{"formula": "BaZnO2(10-10) (P3121) deposited on Ge2ON2(100) (Cmc21), lattice match 2", "xc": "ML-r²SCAN+rVV10 with HSE06 band edges", "valence band offset Ev(BaZnO2) − Ev(Ge2ON2) [eV]": 0.93}
{"formula": "ScAlN2(100) (Pmc21) [wurtzite (11-20)] deposited on SiB3(010) (Imma)", "xc": "ML-r²SCAN+rVV10 with HSE06 band edges", "valence band offset Ev(ScAlN2) − Ev(SiB3) [eV]": -1.17}
{"formula": "K2PtCl4(001) (P4/mmm) deposited on CdS(10-10) (P63mc)", "xc": "ML-r²SCAN+rVV10 with HSE06 band edges", "valence band offset Ev(K2PtCl4) − Ev(CdS) [eV]": 0.47}
{"formula": "BaS3(001) (P-421m) deposited on SnSe(010) (Cmcm)", "xc": "ML-r²SCAN+rVV10 with HSE06 band edges", "valence band offset Ev(BaS3) − Ev(SnSe) [eV]": -1.94}